Estimates, from a fitted model

For each compound: ML-estimated refractive index; ML-estimated ΔH_f [eV per atom]; ML-estimated highest phonon frequency [cm⁻¹]; ML-estimated thermal conductivity [W/(m K)]
R-3c Al0.95Ca0.05F3: 1.37 -4.0 690 9.1
K2Ce(AsO4)2: 1.68 -2.3 900 2.43
europous bromide (Pnma): 1.84 -2.4 150 0.94
As1 Ir1 S1: 3.71 -0.70 410 15.5
F6 Na3 Ta1: 1.40 -3.1 570 1.75
Rb3CaHAs2O8: 1.62 -2.1 1300 1.22
K0.6Rb0.4Br: 1.55 -2.0 120 1.96
Br4 H4 O2 Rb2 Sr1 (P4_2/mnm): 1.63 -1.6 2000 0.66